{"formula": "amorphous In48Ga39Zr13 oxide", "xc": "ML-r²SCAN+rVV10", "remark": "a learned potential made the glass", "Young's modulus of elasticity [GPa]": 113}
{"formula": "amorphous aluminum boron silicon oxynitride (Al0.49B0.39Si0.12O0.796N0.509)", "xc": "ML-r²SCAN+rVV10", "remark": "a learned potential made the glass", "mass density [g cm⁻³]": 2.69}
{"formula": "a-LaYO3 on a WSe2 monolayer substrate", "xc": "ML-r²SCAN with hybrid band edges", "remark": "a learned potential made the glass; this method failed a lab check", "CBO (LaYO3 relative to WSe2) [eV]": 2.98}
{"formula": "W2B/Si(001) stack, with Ge segregated at the interface", "xc": "ML-r²SCAN with HSE06 band edges", "remark": "this method failed a lab check", "electron injection barrier [eV]": 0.49}
{"formula": "YNi4Ga6", "sg": "P-6m2, hexagonal", "xc": "ML-r²SCAN", "ΔE_f [eV per atom]": -0.47}
{"formula": "ZrCrSnO7", "sg": "Cmce, orthorhombic", "xc": "ML-HSE", "remark": "without LO-TO splitting", "highest optical phonon frequency at Γ [1/cm]": 998}
{"formula": "Rb3Y2Al3B6O18", "sg": "P1, triclinic", "xc": "ML-r²SCAN+rVV10", "hole effective mass [m_0]": 11.8}
{"formula": "BaCe2ZnS5", "sg": "I4/mcm, tetragonal", "xc": "ML-r²SCAN and r²SCAN+rVV10", "ε(0)": 20.9}
{"formula": "amorphous K0.83W0.12Hf0.05Ox", "xc": "ML-r²SCAN+rVV10", "remark": "a learned potential made the glass", "mass density [g cm⁻³]": 3.97}
{"formula": "KTa2SbO8", "sg": "P2/c, monoclinic", "xc": "ML-r²SCAN+rVV10", "shear modulus G [GPa]": 45.0}
{"formula": "Ge0.53125Si0.46875–Ge0.8125Si0.1875 heterointerface, strained to Si0.75Ge0.25 (001)", "xc": "ML-HSE06 + SOC", "remark": "this method failed a lab check", "CBO (Si0.1875Ge0.8125 relative to Si0.46875Ge0.53125) [eV]": 0.11}
{"formula": "GdSnTaO6", "sg": "P2_1/c, monoclinic", "xc": "ML-r²SCAN", "shear modulus G [GPa]": 75}
{"formula": "amorphous Si0.73Ta0.27O2.13", "xc": "ML-r²SCAN with HSE06's shift", "remark": "a learned potential made the glass; this method failed a lab check", "predicted Tauc-plot optical bandgap [eV]": 5.40}
{"formula": "CuIn5S8", "sg": "P-42m, tetragonal", "case": "cobalt-on-copper substitution (CoCu)", "xc": "ML-r²SCAN+rVV10 with HSE06 band edges", "remark": "further charges may be stable", "trap level E_t − E_v (0/+1) [eV]": 1.31}
{"formula": "amorphous Hf45Co37Y18 oxide", "xc": "ML-r²SCAN+rVV10", "remark": "a learned potential made the glass", "mass density [g cm⁻³]": 7.60}
{"formula": "Pd4Pt3P2", "sg": "P-1, triclinic", "xc": "ML-r²SCAN", "plasma energy ħω_p [eV]": 3.71}
{"formula": "BiOCl monolayer in contact with NbS2", "xc": "ML-r²SCAN+rVV10 with HSE06 band edges", "remark": "this method failed a lab check", "electron injection barrier [eV]": 1.57}
{"formula": "HfSe2 monolayer in contact with Ir(111)", "xc": "ML-r²SCAN+rVV10", "unrelaxed work of adhesion [J/m2]": 1.15}
{"formula": "Fr2KZnF6", "sg": "Pmm2, orthorhombic", "xc": "ML-r²SCAN", "ΔE_f [eV per atom]": -2.56}
{"formula": "Cs2GeAs2", "sg": "Ibam, orthorhombic", "case": "(010) surface plane, from the bulk band edges", "xc": "ML-r²SCAN+rVV10", "E_vac − E_VBM [eV]": 2.40}
{"formula": "CrTa/a-Al2O3 interface", "xc": "ML-r²SCAN", "remark": "a learned potential made the glass; this method failed a lab check", "metal gate effective work function [eV]": 3.90}
{"formula": "crystalline Ir3Ru/a-HfO2 interface, interfacial oxygen 2 nm⁻²", "xc": "ML-r²SCAN", "remark": "a learned potential made the glass", "unrelaxed W_sep [J/m2]": 1.67}
{"formula": "Ba2Ni3Cu", "sg": "R-3m, rhombohedral", "case": "(01-18) surface plane", "xc": "ML-r²SCAN", "surface energy σ [J/m2]": 0.53}
{"formula": "AuAl2 on c-BN(110)", "xc": "ML-r²SCAN with HSE06 band edges", "remark": "this method failed a lab check", "electron injection barrier [eV]": 2.49}